{"compound": "orthorhombic Ti₂MnNiGe₂(230) slab", "space_group": "Pmn2₁", "method": "ML-r2SCAN+rVV10", "γ_surf [J/m2]": 2.2}
{"compound": "LaPdCu2", "space_group": "Pmma", "method": "ML-r2SCAN+rVV10", "elastic shear modulus [GPa]": 25}